# Neural-network predictions for real and hypothetical materials (not calculations)

When Au(111) (Fm3̄m) on a LaAlO₃(110) (Pm3̄m) substrate is calculated with ML-r²SCAN+rVV10 (remark: this method failed a lab check), the ideal work of separation is 0.85 J/m^2.